ML estimates for real and hypothetical materials (not calculations).

ML-r2SCAN meta-GGA run on Sn8Ga3In3 in Immm finished: bulk modulus = 45.4 GPa
ML-r2SCAN meta-GGA run on NbLuNi2O6 in P2_1/c finished: static dielectric constant = 26.4